Machine-learning estimates, not calculations

When Li substituting for Hf paired with a Sr atom occupying a Hf site in baddeleyite-type HfO2 is calculated with estimated HSE06 (remark: shallow levels aren't counted), the location of ε(-1/-3) above the valence band edge is 1.66 eV.

We ran ML-HSE06 on a single Si vacancy with Y on the Si sublattice as its nearest neighbour in α-quartz SiO2 (remark: shallow levels aren't counted) and found that its ε(-2/-3) referenced to the valence band edge is 6.2 eV.

When Sb on C's site next to interstitial O in 4H-SiC is calculated with ML-predicted HSE06 (remark: shallow levels aren't counted), the +3/+1 level relative to the VBM is 0.21 eV.